Estimates only: a machine-learned model predicted what each named method would give, and no value below is a calculation or measurement. Some random noise has been added.

The estimated HSE06 pair stabilization energy (energy saved by combining two neutral defects into a neutral complex) for Te substituting for O with an empty Ga lattice site as its nearest neighbour in InGaZnO4 is 5.8 eV.
Estimated HSE06 association energy (energy released on pairing, with all species neutral) for a single Ti interstitial and a single Al interstitial side by side in zinc-blende BAs: 0.6 eV.
The entry for a defect pair in hexagonal La2O3 with the Pt interstitial next to one Bi atom in place of a host O atom (remark: all defects neutral) records the estimated HSE06 binding energy as about 3.61 eV.
The neutral-pair binding energy for the nearest-neighbour configuration of an interstitial Ta atom and S substituting for Si in SiGe, according to estimated HSE06, is 1.57 eV.
Question: For Na(110) bonded to TaN(001) (rock salt structure) with an amount of H equivalent to 1/4 ML in between (remark: this method has passed no lab check, and failed one on pairs that react), what is the relaxed interfacial work of separation in estimated r2SCAN+rVV10? Answer: 1.1 J/m².
Based on estimated HSE06, the association energy (energy released on pairing, with all species neutral) for a single Si vacancy immediately neighbouring the Li_Ge substitutional defect in SiGe, ordered as zinc blende (the real alloy is random) is estimated at 2.4 eV.
Going by estimated r2SCAN, the interfacial dopant segregation energy for the Co_i defect at the boundary between Si(111) and a film of VN (remark: an idealized interface) should be about -0.38 eV.
